formula; symmetry; theory; ion-clamped dielectric constant
Zn2SnSiN4; Cmcm; ML-HSE06; 5.52